Machine-learning estimates, not calculations

1. SiC [F-43m], F(i) [+1], 3C: surrogate r2SCAN rate-limiting migration barrier 2.24 eV